# Output of a DFT surrogate for materials that may not exist (not first-principles results)

With ML-r2SCAN+rVV10, we obtain for glassy Sn₀.₀₅Ge₀.₂Sb₀.₀₂Se₀.₇₃ (remark: a learned potential made the glass) a mass density of 4.33 g/cm3.
With ML-r2SCAN+rVV10, we obtain for amorphous B43Co32In25 oxide (remark: a learned potential made the glass) a mass density of 4.57 g/cm3.
With ML-r2SCAN+rVV10, we obtain for amorphous Si70C30 oxide (remark: a learned potential made the glass) a mass density of 2.28 g/cm3.
Calculations on a-Co₀.₈₇Mo₀.₀₈Na₀.₀₅ with ML-r²SCAN (remark: a learned potential made the glass) yield a mass density of 8.47 g/cm3.
Calculations on glassy Hf₀.₅₁B₀.₄₉O₁.₇₅₅ with ML-r2SCAN+rVV10 (remark: a learned potential made the glass) yield a mass density of 6.33 g/cm3.
Calculations on glassy Zr₀.₈₂La₀.₁₁Hf₀.₀₇O₁.₉₄₅ with ML-r2SCAN+rVV10 (remark: a learned potential made the glass) yield a mass density of 5.89 g/cm3.
Calculations on amorphous Si67Ti33 with ML-r²SCAN (remark: a learned potential made the glass) yield a mass density of 4.14 g/cm3.
Calculations on amorphous P76Hf15Al9 oxide with ML-r2SCAN+rVV10 (remark: a learned potential made the glass) yield a mass density of 3.22 g/cm3.
With ML-r²SCAN, we obtain for amorphous Ni86Si9Ir5 (remark: a learned potential made the glass) a mass density of 9.49 g/cm3.
Calculations on glassy Ca₀.₅₆Al₀.₄₄O₁.₂₂ with ML-r2SCAN+rVV10 (remark: a learned potential made the glass) yield a mass density of 2.95 g/cm3.
With ML-r2SCAN+rVV10, we obtain for glassy Si₀.₃₃Al₀.₂₅Li₀.₂₃Zr₀.₁₉O₁.₅₃ (remark: a learned potential made the glass) a mass density of 3.15 g/cm3.
With ML-r2SCAN+rVV10, we obtain for amorphous Si47Zr44Al9 oxide (remark: a learned potential made the glass) a mass density of 3.67 g/cm3.
With ML-r2SCAN+rVV10, we obtain for amorphous Ta80Hf15Si5 oxide (remark: a learned potential made the glass) a mass density of 7.49 g/cm3.
Calculations on amorphous In49Sn28Y16Li7 oxide with ML-r2SCAN+rVV10 (remark: a learned potential made the glass) yield a mass density of 6.35 g/cm3.
Calculations on glassy Zr₀.₅₇Sc₀.₂₃Y₀.₂O₁.₇₈₅ with ML-r2SCAN+rVV10 (remark: a learned potential made the glass) yield a mass density of 5.13 g/cm3.
With ML-r2SCAN+rVV10, we obtain for glassy Zr₀.₆₆Pb₀.₃₄O₁.₆₆ (remark: a learned potential made the glass) a mass density of 6.42 g/cm3.
With ML-r2SCAN+rVV10, we obtain for glassy Si₀.₄₂Al₀.₃₅Ge₀.₂₃O₁.₈₂₅ (remark: a learned potential made the glass) a mass density of 2.85 g/cm3.
Calculations on glassy Na₀.₃₉Si₀.₃₂La₀.₂₉O₁.₂₇ with ML-r2SCAN+rVV10 (remark: a learned potential made the glass) yield a mass density of 4.03 g/cm3.
With ML-r²SCAN, we obtain for glassy Ni₀.₇₉Ge₀.₁₄N₀.₀₇ (remark: a learned potential made the glass) a mass density of 8.57 g/cm3.
Calculations on glassy Sb₀.₀₄Te₀.₉₂S₀.₀₄ with ML-r2SCAN+rVV10 (remark: a learned potential made the glass) yield a mass density of 5.70 g/cm3.
Calculations on amorphous Ti51La32Ge17 oxide with ML-r2SCAN+rVV10 (remark: a learned potential made the glass) yield a mass density of 4.89 g/cm3.
Calculations on glassy Sn₀.₀₉Sb₀.₀₂Te₀.₆₅Se₀.₂₄ with ML-r2SCAN+rVV10 (remark: a learned potential made the glass) yield a mass density of 5.57 g/cm3.
With ML-r²SCAN, we obtain for a-Ca₀.₆₅Hf₀.₃₅ (remark: a learned potential made the glass) a mass density of 3.97 g/cm3.
Calculations on a-Co₀.₄₆Fe₀.₂Y₀.₁B₀.₂₄ with ML-r²SCAN (remark: a learned potential made the glass) yield a mass density of 7.18 g/cm3.
With ML-r2SCAN+rVV10, we obtain for glassy Nb₀.₁₈Sb₀.₃₇Se₀.₁₆S₀.₂₉ (remark: a learned potential made the glass) a mass density of 5.00 g/cm3.
With ML-r2SCAN+rVV10, we obtain for glassy AlSiHfLaOxNy (Al:Si:Hf:La = 37:29:26:8, O:N = 79:21) (remark: a learned potential made the glass) a mass density of 5.19 g/cm3.
With ML-r2SCAN+rVV10, we obtain for amorphous Al45Si33Zr22 oxynitride with 80% N (remark: a learned potential made the glass) a mass density of 3.76 g/cm3.
With ML-r2SCAN+rVV10, we obtain for glassy Mg₀.₇₈Ga₀.₂₂O₁.₁₁ (remark: a learned potential made the glass) a mass density of 3.55 g/cm3.
With ML-r2SCAN+rVV10, we obtain for glassy La₀.₆₁Hf₀.₂₈Zr₀.₁₁O₁.₆₉₅ (remark: a learned potential made the glass) a mass density of 6.99 g/cm3.
With ML-r2SCAN+rVV10, we obtain for amorphous 92.5SiO2–7.5Ga2O3 (mol%) (remark: a learned potential made the glass) a mass density of 2.46 g/cm3.
Calculations on a-Fe₀.₅₆Ta₀.₁₅B₀.₂₉ with ML-r²SCAN (remark: a learned potential made the glass) yield a mass density of 9.50 g/cm3.
With ML-r2SCAN+rVV10, we obtain for glassy Ge₀.₃Te₀.₀₇Se₀.₆₃ (remark: a learned potential made the glass) a mass density of 4.24 g/cm3.